Compound; Symmetry; System; Theory; Remark; Result
silicon ditelluride; No. 4; -; ML-r2SCAN+rVV10; -; directionally averaged lattice thermal conductivity κl at 300 K for a monoisotopic composition (Peierls–Boltzmann equation, r2SCAN) 1.35 W m-1 K-1
Ge in the Co matrix (T = 750 K); -; -; ML-r2SCAN; -; grain boundary segregation free energy -0.32 eV
strontium bromoiodide; No. 46; -; ML-r2SCAN+rVV10; -; CBM effective mass 0.53 m_e
amorphous SiYLaOxNy (Si:Y:La = 68:20:12, O:N = 82:18); -; -; ML-r2SCAN; a learned potential made the glass; predicted Eg (with band tails) 3.70 eV
FeK2RbO2; No. 201; -; ML-r2SCAN; -; CBM effective mass 0.88 m_e
Al7Cu5Sc; No. 44; -; ML-r2SCAN; -; ΔHf -0.34 eV/atom
Y3ScIn8Mo4; P2/c; (111) surface; ML-r2SCAN; -; E_surf 1.24 J/m2
MoSn3Ti8; No. 25; -; ML-r2SCAN; -; bulk modulus 124 GPa
WHfBaO6; No. 62; -; ML-r2SCAN+rVV10; -; shear modulus G 51 GPa
Pt(100)/LuNbO4(010) contact; -; -; ML-r2SCAN+rVV10 with HSE06 band edges; this method failed a lab check; electron Schottky barrier 1.35 eV
Gd2O5Se; No. 121; -; ML-r2SCAN; -; high-frequency dielectric constant 3.80
GeSe2O6; No. 205; H interstitial defect; ML-r2SCAN with HSE06 band edges; further charges may be stable; (+/0) CTL above the VBM 3.37 eV
CuTe(001)/Cu(110) interface, lattice match 3; -; -; ML-r2SCAN+rVV10; this method failed a lab check; ideal work of separation (W_sep) 1.18 J/m2
SnHgMg(110) surface; No. 216; -; ML-r2SCAN; -; work function φ 4.14 eV
AlFrSe2(110) surface; No. 15; -; ML-r2SCAN+rVV10; -; E_surf 0.22 J/m2
MgHg3Te4; P-43m; -; ML-r2SCAN; -; predicted band-gap energy 0.34 eV